Estimates, from a fitted model

Columns: ML-estimated melting point [K]; ML-estimated bulk modulus K [GPa]; ML-estimated enthalpy of formation [eV/atom]; ML-estimated atomic volume [Å³]; ML-estimated thermal conductivity [W/(m K)]
lithium chlorate (LiClO₃): 498 27 -0.78 12.67 1.7
EuB5: 2570 140 -0.57 10.77 20
silicon mononitride (SiN): 1840 90 -1.19 12.03 100
CsCa₂AlSe₄: 1400 27 -1.78 30.4 1.0
Ca0.4Sr0.6F2: 1567 72 -4.23 15.11 4.0
Y₂Tl₈Pt: 1063 59 -0.32 24.9 23
GeAl₂O₄ (Fd3̄m, cubic): 1593 120 -2.83 10.86 5.3
BaBi: 1361 30 -1.05 42.2 3.8
Cmc21 Mn2VPO6: 1536 120 -2.43 11.28 3.4
ZnPbO2: 1237 66 -1.35 15.63 2.0
Eu2N2O5: 990 64 -1.74 13.21 2.6
Cs₂BaAgSe₄: 1007 22 -1.20 35.1 0.46
GaCuPd4Au: 1292 170 -0.34 14.67 61
IF: 352 12 -0.87 25.2 1.2
N₂LiSb: 1219 90 -0.13 12.79 18
Nd26Mn8In9: 1134 49 -0.33 28.8 1.2